Surrogate-model predictions

La2Ga2Ge3 (C2/m) | ML-r2SCAN | ħω_p 2.88 eV